YRhPtSi2 [P4/nmm] by ML-r2SCAN -> plasma frequency 4.13 eV
Fe(110) bonded to HfO$_2$(001) (tetragonal zirconia type) by ML-r2SCAN+rVV10 with HSE06 band edges -> electron barrier 1.85 eV
interface of β-(Al$_x$Ga$_{1-x}$)$_2$O$_3$ (x = 0.625) with β-(In$_x$Ga$_{1-x}$)$_2$O$_3$ (x = 0.125) grown on β-Al$_{0.75}$Ga$_{1.25}$O$_3$(001) by an ML model of a dielectric-dependent hybrid + spin-orbit coupling (remark: this method failed a lab check) -> electron barrier from the first layer into the second -1.39 eV
Ta$_3$Cd$_2$Si$_6$N$_3$O$_4$ [No. 213] by ML-r2SCAN -> estimated band gap 0.00 eV
NGa3S5 [I4], (130) surface by ML-r2SCAN+rVV10 -> ionization energy 5.98 eV
La$_9$Co$_4$P$_{12}$Au$_8$ [No. 71], P and La on each other's sites, charge: 0 by ML-r2SCAN -> energy to exchange two nearby atoms 4.37 eV
LiScSi$_2$O$_6$ [No. 15] by ML-HSE06 -> electronic permittivity 2.86
2L-ZrNbSe$_4$ by ML-r2SCAN+rVV10 (remark: this method failed a lab check) -> work of separation 0.339 J/m²
Li2Cu8Ir5Pt5 [Cm] by ML-r2SCAN -> plasma frequency 3.40 eV
CdGaIO$_6$ [No. 163] by ML-r2SCAN -> estimated band gap 2.25 eV
Zn$_2$Ni$_3$Pd$_5$Rh$_5$ (0001) surface [No. 166] by ML-r2SCAN -> work function 4.84 eV
TlCoF3 [R-3c], (01-12) surface, from the bulk band edges by ML-r2SCAN+U -> ionization energy 5.92 eV